Estimates, from a fitted model

ML-estimated band-gap energy of Ca2Mg0.08Mn2.92O8 is 0.88 eV at RT.